{"compound": "In0.0625Ga0.9375As0.8125Sb0.1875/MgSeTe (Te fraction 0.375) on a (001) InP substrate", "method": "ML-HSE06+SOC", "remark": "this method failed a lab check", "CBM of the second layer relative to the first layer [eV]": 0.9}
{"compound": "RbMgNbO4", "space_group": "No. 33", "method": "ML-r²SCAN", "remark": "without LO-TO splitting", "top zone-centre optical mode [cm^-1]": 920}
{"compound": "K4WO5", "space_group": "No. 2", "method": "ML-r²SCAN", "electron effective mass [m₀]": 3}
{"compound": "Zn2SnSiP4", "space_group": "I-4", "system": "Li on Zn's site, in the growth that favours it most", "method": "ML-r2SCAN with HSE06 band edges", "remark": "further charges may be stable", "formation energy (E_F = E_g/2) [eV]": 0.3}